ML-r²SCAN+rVV10 with HSE06 band edges gives a film of tetragonal TiGa₃(112) on orthorhombic SrGd₂O₄(100) (remark: this method failed a lab check; 4f levels left out) a Schottky barrier to the valence band of 3.09 eV.
ML-r²SCAN+rVV10 with HSE06 band edges predicts that a film of MgCu2-type ScNi₂(100) on chalcopyrite MgGeP₂(001) (remark: this method failed a lab check) has a Schottky barrier to the valence band of 1.18 eV.
ML-r²SCAN+rVV10 with HSE06 band edges predicts that a film of cubic TiN(100) on hexagonal GaN(11-20) (remark: this method failed a lab check) has a Schottky barrier to the valence band of 2.35 eV.
ML-r²SCAN+rVV10 with HSE06 band edges gives Pm-3m NbIr3(100) on Fm-3m CaS(100) (remark: this method failed a lab check) a Schottky barrier to the valence band of 2.75 eV.
ML-r²SCAN+rVV10 with HSE06 band edges gives a film of TaN(11-20) [P-62m] on rhombohedral Bi₂Te₂S(0001) (remark: this method failed a lab check) a Schottky barrier to the valence band of 0.11 eV.
ML-r²SCAN+rVV10 with HSE06 band edges gives Pm-3m MgPd(100) on P21/m PbTi3O7(001) (remark: this method failed a lab check) a Schottky barrier to the valence band of 2.69 eV.
ML-r²SCAN+rVV10 with HSE06 band edges gives a film of 3C-Ag(100) on hexagonal SrP(10-10) (remark: this method failed a lab check) a Schottky barrier to the valence band of 0.67 eV.
ML-r²SCAN+rVV10 with HSE06 band edges predicts that a film of Cu3Au-type NbIr₃(110) on trigonal SiO₂(10-10) (remark: this method failed a lab check) has a Schottky barrier to the valence band of 4.15 eV.
ML-r²SCAN+rVV10 with HSE06 band edges gives a film of hexagonal Cr₂AlC(0001) on cubic MgAl₂O₄(111), fit 2 (remark: this method failed a lab check) a Schottky barrier to the valence band of 4.86 eV.
ML-r²SCAN+rVV10 with HSE06 band edges gives a film of rutile-type IrO₂(100) on rhombohedral Bi₂Se₃(0001) (remark: this method failed a lab check) a Schottky barrier to the valence band of 0.53 eV.
ML-r²SCAN+rVV10 with HSE06 band edges predicts that a film of cubic Ca(100) on zinc-blende BN(110) (remark: this method failed a lab check) has a Schottky barrier to the valence band of 3.68 eV.
ML-r²SCAN+rVV10 with HSE06 band edges predicts that Im-3m W(110) on P-3m1 CaMg2Sb2(0001) (remark: this method failed a lab check) has a Schottky barrier to the valence band of 0.92 eV.